Surrogate-model predictions

Compound	Space group	Case	Functional	Remark	Result
SiGe, ordered as zinc blende (the real alloy is random)	-	La_Ge-N_Si pair	estimated HSE06	-	binding energy associated with La_Ge(-1) + N_Si(0) → La_Ge–N_Si(-1) 1.48 eV
bixbyite In2O3	Ia-3	Y_In-Cl_i pair	estimated HSE06	-	neutral-state association energy 0.26 eV
beta-Ga2O3	C2/m	Mo substituting for Ga with B occupying one Ga site as its nearest neighbour	estimated HSE06	shallow levels aren't counted	ε(+3/+2) − E_V 1.48 eV
C	Fd-3m	Mg at a site normally held by C directly beside Y at a site normally held by C	ML-HSE06	-	binding energy of the complex formed via Mg_C(+1) + Y_C(+1) → Mg_C–Y_C(+2) 6.41 eV
antiferrodistortive strontium titanate	-	Al substituting for Ti paired with a vanadium interstitial	ML-predicted HSE06 hybrid DFT	shallow levels aren't counted	(+2/+3) defect level above the top of the valence band 0.36 eV
A-type La2O3	-	single As atom replacing O immediately neighbouring the F_i defect	ML-predicted HSE06	shallow levels aren't counted	ε(0/-2) above the valence band maximum 2.99 eV
cubic BAs	F-43m	complex of a single F interstitial and the H_i defect at nearest-neighbour separation	estimated HSE06	-	complex binding energy with E_F at the valence band's top 0.63 eV
GeO2	-	Pd_int [+1], α-quartz	estimated HSE06	-	long-range migration barrier 0.46 eV
polar orthorhombic HfO2	-	nearest-neighbor pair of the hafnium vacancy and niobium replacing a hafnium atom	estimated HSE06	-	fixed-charge binding energy (q = +1) 0.4 eV
fluorite CaF2	-	substitutional Hf on the Ca site immediately neighbouring substitutional C on the F site	ML-predicted HSE06	-	binding energy in the neutral charge state 7.24 eV
wurtzite AlN	P63mc	C on N's site next to Mn on Al's site	surrogate HSE06	shallow levels aren't counted	+5/+1 thermodynamic level (from VBM) 0.09 eV
In0.5Ga0.5As, with In and Ga in alternate (001) planes (the real alloy is mostly random)	-	F_As bound to a nearest-neighbour As vacancy carrying total charge -1	ML-predicted r2SCAN	-	migration enthalpy 2.34 eV
wurtzite ZnO	-	Ga substituting for Zn next to a Zn_i interstitial	ML-HSE06	shallow levels aren't counted	transition level below conduction band (+3/+1) 0.26 eV
HfZrO4	Pc	K on Hf's site next to N on O's site, an ordered alloy	ML-predicted HSE06	-	binding energy (positive if they attract) (Fermi level at mid-gap) -0.48 eV
monoclinic ZrO2	-	P_Zr-Sc_Zr pair	ML-HSE06	shallow levels aren't counted	transition level above valence band (+2/+1) 0.28 eV
c-silicon	-	interstitial vanadium atom adjacent to an interstitial chlorine atom	surrogate HSE06	shallow levels aren't counted	ε(0/+1) − E_v 0.73 eV
3C-SiC	F-43m	P on Si's site next to interstitial vanadium (V, which isn't a vacancy)	ML-estimated HSE06	-	binding energy (positive if they attract) (P_Si(+1) + vanadium_i(+1) → P_Si–vanadium_i(+2)) -0.24 eV
β-Si3N4	-	Sr atom occupying a Si site paired with an extra, interstitial C atom	estimated HSE06	-	binding energy, neutral complex from neutral partners 3.41 eV
cubic Sc2O3	Ia-3	B_Sc-O_i pair	ML-estimated HSE06	-	binding energy with the Fermi level at the conduction band's bottom 0.02 eV
h-boron nitride	-	substitutional aluminum on the boron site next to a vanadium interstitial	estimated hybrid DFT (HSE06)	shallow levels aren't counted	(0/+) thermodynamic transition level above the valence band edge 3.08 eV
α-Al2O3	-	complex of substitutional carbon on the oxygen sublattice and a Cl_i interstitial	ML-estimated HSE06	-	charge-conserving binding energy for C_O(0) + Cl_i(+1) → C_O–Cl_i(+1) 2.91 eV
MgO	Fm-3m	substitutional Cd on the Mg site as a nearest neighbour of the F_i defect	ML-HSE06	-	binding energy (attraction positive) for Cd_Mg(+1) + F_i(0) → Cd_Mg–F_i(+1) 0.46 eV
crystalline InGaZnO4, with Ga and Zn ordered in rows	-	complex of Mg on the Ga site and an extra, interstitial Li atom	surrogate HSE06	-	binding energy with pair and constituents neutral 3.06 eV
cubic Y2O3	-	nitrogen at an oxygen site beside iron in place of one yttrium atom	ML-estimated HSE06	-	binding energy for Fe_Y(-1) + N_O(-1) → Fe_Y–N_O(-2) 0.1 eV